A fitted model's guesses for materials that may not exist (not calculations)

Q: What does ML-r²SCAN, quasi-harmonic to first order give for rhombohedral CsPt₂As₃ in R3̄m?
A: The average linear CTE at 300 K (r2SCAN) is 12.1 ppm/K.